Properties predicted by machine learning for materials that may not exist (not calculations)

Fr4Sn3Sb3HI [P3m1]
functional: ML-r2SCAN meta-GGA
shear modulus: 8 GPa

Te3SO8 [P-1], N on O's site, in the growth that favours it most
functional: ML-r²SCAN+rVV10 with HSE06 band edges
remark: further charges may be stable
formation energy with Fermi level in mid gap: 2.5 eV

TaWC2 [Amm2], (111) surface plane
functional: ML-RPBE
adsorption energy of OH by RPBE: -0.9 eV

NbRh [Pm-3m], (221) surface plane
functional: ML-r2SCAN meta-GGA
work function: 4.1 eV

PbNd2ZrO7 [P4_122], neutral oxygen vacancy (VO), at the O-rich extreme
functional: ML-r2SCAN meta-GGA
defect formation energy: 2.2 eV

Au3Al [P6_3/mmc], neutral gold vacancy (VAu), at the Au-rich extreme
functional: ML-r2SCAN meta-GGA
defect formation energy: 0.4 eV

Lu2In4Ga6Te9 [P3m1]
functional: ML-r2SCAN meta-GGA
estimated band gap: 0.1 eV

monoclinic Al2Ge2O7(110) covered by cubic LiI(100)
functional: ML-r²SCAN+rVV10 with HSE06 band edges
valence offset (film less substrate): 2.7 eV